Estimated by a model fitted to DFT

When Ni at an interstitial site neighboring a substitutional P impurity at the Ce site (Ni(i)–P(Ce)) in ceria (ceric oxide) (space group Fm-3m) is calculated with estimated hybrid DFT (HSE06) (remark: shallow levels aren't counted), the (+3/+2) CTL above the VBM is 2.06 eV. We ran ML-predicted hybrid DFT (HSE06) on a substitutional Hf impurity at the Ga site neighboring a substitutional Fe impurity at the Ga site (HfGa–FeGa) in β-gallium sesquioxide (remark: shallow levels aren't counted) and found that its (+1/0) CTL above the VBM is 3.24 eV. We ran ML-predicted hybrid DFT (HSE06) on O at an interstitial site neighboring a substitutional Pd atom (O(i)–Pd(Si)) in elemental silicon (remark: shallow levels aren't counted) and found that its (0/-1) CTL above the VBM is 0.94 eV. When Mn at an interstitial site neighboring Mn at an interstitial site (Mn(i)–Mn(i)) in m-zirconium(IV) oxide is calculated with ML-estimated hybrid DFT (HSE06) (remark: shallow levels aren't counted), the (+4/+3) CTL above the VBM is 2.18 eV. We ran ML-estimated hybrid DFT (HSE06) on H at an interstitial site neighboring a substitutional Zr impurity at the Si site (H(i)–Zr(Si)) in beta-trisilicon tetranitride (space group P63/m) (remark: shallow levels aren't counted) and found that its (-2/-3) CTL above the VBM is 5.54 eV. We ran ML-estimated hybrid DFT (HSE06) on an Y vacancy defect neighboring a substitutional Sr impurity at the Y site (VY–SrY) in C-type yttrium sesquioxide (remark: shallow levels aren't counted) and found that its (0/-1) CTL above the VBM is 1.41 eV. When a N vacancy defect neighboring a substitutional C impurity at the Al site (VN–CAl) in aluminium nitride is calculated with ML-predicted hybrid DFT (HSE06) (remark: shallow levels aren't counted), the (+1/0) CTL above the VBM is 3.19 eV. When a substitutional Sn impurity at the Zn site neighboring a substitutional Hf impurity at the Zn site (SnZn–HfZn) in zinc monoxide is calculated with surrogate hybrid DFT (HSE06) (remark: shallow levels aren't counted), the (+3/+2) CTL above the VBM is 1.59 eV. When an As vacancy defect neighboring a substitutional O impurity at the As site (VAs–OAs) in aluminium arsenide is calculated with ML-estimated hybrid DFT (HSE06) (remark: shallow levels aren't counted), the (+2/+1) CTL above the VBM is 0.84 eV. When a substitutional Zr impurity at the La site neighboring a substitutional Si impurity at the Al site (ZrLa–SiAl) in rhombohedral lanthanum aluminium oxide (space group R-3c) is calculated with estimated hybrid DFT (HSE06) (remark: shallow levels aren't counted), the (+2/+1) CTL above the VBM is 4.69 eV. We ran ML-hybrid DFT (HSE06) on the N self-interstitial neighboring a substitutional La impurity at the B site (N(i)–La(B)) in h-boron nitride (remark: shallow levels aren't counted) and found that its (+1/0) CTL above the VBM is 2.04 eV. We ran estimated hybrid DFT (HSE06) on Ga on C's site next to interstitial O in 4H-SiC (space group P63mc) (remark: shallow levels aren't counted) and found that its (+2/+1) CTL above the VBM is 0.28 eV. We ran estimated hybrid DFT (HSE06) on a substitutional S impurity at the O site neighboring a substitutional Li impurity at the Hf site (SO–LiHf) in hafnium(IV) oxide (space group Pca21) (remark: shallow levels aren't counted) and found that its (-1/-3) CTL above the VBM is 2.94 eV. When a substitutional Ti impurity at the La site neighboring a substitutional In impurity at the La site (TiLa–InLa) in hexagonal lanthanum sesquioxide (space group P-3m1) is calculated with ML-hybrid DFT (HSE06) (remark: shallow levels aren't counted), the (+2/+1) CTL above the VBM is 0.27 eV. We ran estimated hybrid DFT (HSE06) on a Zr vacancy defect neighboring a substitutional Na impurity at the Si site (VZr–NaSi) in zircon-type ZrSiO4 (remark: shallow levels aren't counted) and found that its (+1/0) CTL above the VBM is 1.34 eV. When a substitutional Sc impurity at the Si site neighboring a substitutional As impurity at the O site (ScSi–AsO) in alpha-quartz silicon(IV) oxide is calculated with ML-hybrid DFT (HSE06) (remark: shallow levels aren't counted), the (+4/+3) CTL above the VBM is 0.4 eV. We ran estimated hybrid DFT (HSE06) on Mn at an interstitial site neighboring a substitutional Sc impurity at the Ga site (Mn(i)–Sc(Ga)) in gallium mononitride (remark: shallow levels aren't counted) and found that its (+1/0) CTL above the VBM is 2.29 eV. We ran estimated hybrid DFT (HSE06) on Li at an interstitial site neighboring an As antisite on the Ga site (Li(i)–As(Ga)) in gallium monoarsenide (remark: shallow levels aren't counted) and found that its (+2/+1) CTL above the VBM is 0.24 eV. When a substitutional In atom neighboring a substitutional Al atom (InC–AlC) in diamond (carbon) is calculated with ML-predicted hybrid DFT (HSE06) (remark: shallow levels aren't counted), the (0/-1) CTL above the VBM is 3.82 eV. We ran ML-hybrid DFT (HSE06) on a substitutional Mo impurity at the In site neighboring a substitutional As impurity at the O site (MoIn–AsO) in bixbyite diindium trioxide (space group Ia-3) (remark: shallow levels aren't counted) and found that its (+8/+6) CTL above the VBM is 0.51 eV. When interstitial Co next to interstitial Na in rutile TiO2 (space group P42/mnm) is calculated with ML-hybrid DFT (HSE06) (remark: shallow levels aren't counted), the (+2/+1) CTL above the VBM is 3.1 eV. When Fe at an interstitial site neighboring Cu at an interstitial site (Fe(i)–Cu(i)) in magnesium monoxide is calculated with ML-hybrid DFT (HSE06) (remark: shallow levels aren't counted), the (+4/+3) CTL above the VBM is 1.69 eV. We ran ML-hybrid DFT (HSE06) on Cu at an interstitial site neighboring a substitutional Ca impurity at the Al site (Cu(i)–Ca(Al)) in theta-aluminum(III) oxide (remark: shallow levels aren't counted) and found that its (+1/0) CTL above the VBM is 2.66 eV. When a Sn vacancy defect neighboring a substitutional Ba impurity at the Sn site (VSn–BaSn) in α-tin(II) oxide is calculated with surrogate hybrid DFT (HSE06) (remark: shallow levels aren't counted), the (-1/-2) CTL above the VBM is 0.24 eV.